Calculated results with some random noise added

| Formula | Symmetry | Case | Functional | Remark | Result |
|---|---|---|---|---|---|
| α-Al2O3 | - | N in place of one O atom | approximate HSE06 | N_O(+4) may not be converged | transition level for +4/+3 relative to the VBM -0.25 eV |
| HfZrO4 | Pc | Sc_Hf-W_Hf pair, an ordered alloy | approximate HSE06 | some electrons of Sc_Hf–W_Hf(-4) may be the host's own; some electrons of Sc_Hf–W_Hf(-5) may be the host's own | -4/-5 level, VBM-referenced 6.37 eV |
| monoclinic HfO2 | - | Y in place of one Hf atom beside Ti substituting for Hf | approximate HSE06 | the host may rearrange around Ti_Hf–Y_Hf(+1) | energy of the +1/0 transition above the valence band top -0.07 eV |
| α-quartz SiO2 | - | S on O's site next to Zr on Si's site | approximate HSE06 | S_O–Zr_Si(+3) may not be converged; the host may rearrange around S_O–Zr_Si(+2) | transition level above valence band (+3/+2) 0.51 eV |